Cu2Ga3La (P6/mmm)
functional: ML-r2SCAN
lowest plasma frequency: 5.15 eV

LuNi6Pt5 (Amm2)
functional: ML-r2SCAN
lowest plasma frequency: 3.58 eV